Machine-learning estimates, not calculations

Sn(100) on top of Bi$_2$O$_3$(010) (bismite type); ML-estimated r2SCAN+rVV10 (remark: this method failed a lab check: a work of adhesion's change between two substrates); work of separation 0.6 J/m²